| Formula | Symmetry | System | Functional | Remark | (-1/0) level relative to the valence band maximum [eV] |
|---|---|---|---|---|---|
| ZnGa4As4S | #160 | Ga-site N | ML-HSE06 | further charges may be stable | 1.07 |
| ZnSnP14 | #62 | P-site C | ML-HSE06 | further charges may be stable | 0.49 |
| HgZnSi2As4 | P2 | Ge on Si's site | ML-HSE06 | further charges may be stable | 1.49 |
| Rb3NbTe4 | #215 | Te-site As | ML-r²SCAN+rVV10 with HSE06 band edges | further charges may be stable | 1.00 |
| YNbO4 | #15 | O-site N | ML-HSE06 | further charges may be stable | 1.86 |
| Tl3VSe3S | R3m | interstitial Se | ML-HSE06 | further charges may be stable | 1.40 |
| LiZrCoSi | #216 | vacant Zr site | ML-r²SCAN with HSE06 band edges | further charges may be stable | 0.59 |
| YP5 | #11 | P-site C | ML-r²SCAN with HSE06 band edges | further charges may be stable | 0.24 |